Rough figures, taken from calculations and perturbed at random

1. diamond cubic Si, Au in place of one Si atom paired with C at a Si site: approximate HSE06 complex binding energy for total charge 0 0.53 eV
2. monoclinic HfO2 (P21/c), nearest-neighbour configuration of a single N interstitial and S substituting for O: approximate HSE06 (remark: S_O–N_i(+6) may not be converged; S_O–N_i can rearrange into a lower defect; N_i can rearrange into a lower defect; a level of S_O–N_i may be missing) binding energy (attraction positive) for S_O(+4) + N_i(+2) → S_O–N_i(+6) -1.28 eV
3. monoclinic ZrO2 (P21/c), Hf on Zr's site next to Si on Zr's site: approximate HSE06 binding energy at E_F = the host's own trapped hole's level 0.12 eV
4. diamond-cubic Ge (Fd-3m), Al on Ge's site next to Bi on Ge's site: approximate HSE06 binding energy for all-neutral constituents 1.3 eV
5. HfZrO4 (Pc), La on Hf's site next to W on Hf's site, an ordered alloy: approximate HSE06 binding energy associated with La_Hf(0) + W_Hf(+2) → La_Hf–W_Hf(+2) 0.62 eV
6. zincite (ZnO), nearest-neighbour pair of a single F atom replacing O and a single Cu atom replacing Zn: approximate HSE06 binding energy evaluated at the conduction band's bottom 0.16 eV
7. rhombohedral LaAlO3, vacant Al site beside Hf in place of one Al atom: approximate HSE06 (remark: the host may rearrange around Hf_Al–v_Al(+1)) binding energy (positive if they attract) (Hf_Al(+1) + v_Al(0) → Hf_Al–v_Al(+1)) -0.03 eV
8. 2H-WS2 (P63/mmc), N on the S sublattice immediately neighbouring Ta substituting for W: approximate HSE06 energy lowering upon pairing, N_S(0) + Ta_W(-1) + h⁺ → N_S–Ta_W(0) 0.2 eV
9. 4H-SiC (P63mc), nearest-neighbor pair of B replacing a C atom and an As atom occupying a Si site: approximate HSE06 defect-pair binding energy for As_Si(+1) + B_C(-1) → As_Si–B_C(0) 1.29 eV
10. rutile SnO2, single Nb atom replacing Sn immediately neighbouring a single In atom replacing Sn: approximate HSE06 equilibrium binding energy at mid-gap 0.88 eV
11. InGaZnO4 (P2/m), F-on-O substitution and the N_O substitutional defect on neighbouring sites, an ordered alloy: approximate HSE06 binding energy for all-neutral constituents 1.55 eV
12. α-quartz SiO2, nearest-neighbor pair of Sn at a Si site and Mg at a Si site: approximate HSE06 (remark: the host may rearrange around Mg_Si–Sn_Si(+2); the host may rearrange around Mg_Si(+1); a lower state of Mg_Si(+1) may be missing) binding energy (positive if they attract) (Fermi level at the valence band's top) 0.89 eV
13. β-Ga2O3 (C2/m), Sn on the Ga site paired with Ti replacing a Ga atom: approximate HSE06 binding energy (Fermi level at the conduction band's bottom) 0.25 eV
14. zinc-blende GaAs, O on the As sublattice and one In atom in place of a host Ga atom on neighbouring sites: approximate HSE06 pair binding energy (In_Ga(0) + O_As(+1) → In_Ga–O_As(+1)) 0.16 eV
15. bixbyite In2O3, F_O-Sn_In complex: approximate HSE06 binding energy associated with F_O(+1) + Sn_In(+1) → F_O–Sn_In(+2) -0.87 eV
16. α-GaN, P substituting for N and substitutional As on the N site side by side: approximate HSE06 association energy for As_N(0) + P_N(0) → As_N–P_N(0) 0.04 eV
17. beta-Si3N4 (P63/m), germanium atom occupying a silicon site next to germanium in place of one silicon atom: approximate HSE06 binding energy when E_F lies at the valence band's top 0.07 eV
18. C (Fd-3m), single P atom replacing C paired with substitutional Ge on the C site at nearest-neighbour distance: approximate HSE06 binding energy (attraction positive) for Ge_C(0) + P_C(0) → Ge_C–P_C(0) -1.65 eV
19. 2H-MoS2, N on S's site next to a vacancy of Mo: approximate HSE06 (remark: the host may rearrange around N_S–v_Mo(-3); N_S–v_Mo(-3) may not be converged; N_S–v_Mo can rearrange into a lower defect) energy lowering upon pairing, N_S(-1) + v_Mo(-2) → N_S–v_Mo(-3) -0.58 eV
20. wurtzite AlN (P63mc), Mg on the Al site beside a Li_Al substitution: approximate HSE06 complex binding energy for total charge +1 0.61 eV
21. alpha-Al2O3, Mg_Al-Zr_Al pair: approximate HSE06 binding energy (positive if they attract) (Mg_Al(-1) + Zr_Al(0) → Mg_Al–Zr_Al(-1)) 0.55 eV
22. α-quartz GeO2 (P3121), nearest-neighbour configuration of a single Hf atom replacing Ge and the N-on-O substitution: approximate HSE06 binding energy (positive if they attract) (Hf_Ge(0) + N_O(0) → Hf_Ge–N_O(0)) -1.07 eV
23. zinc-blende InP (F-43m), first-neighbour pair formed by a single In vacancy and a single Zn atom replacing In: approximate HSE06 (remark: Zn_In–v_In(0) can rearrange into a lower defect; the host may rearrange around Zn_In–v_In(0); Zn_In–v_In can rearrange into a lower defect; v_In(0) can rearrange into a lower defect; the host may rearrange around v_In(0); v_In can rearrange into a lower defect) binding energy with pair and constituents neutral 1.83 eV